| Crystal | Space group | Functional | Distance to the next conduction band [eV] |
|---|---|---|---|
| Rb3NaZn2H8 | Cc | ML-DFT (r2SCAN) | 0.3 |
| La2ZnTiO6 | C2/m | ML-DFT (r2SCAN) | 0.1 |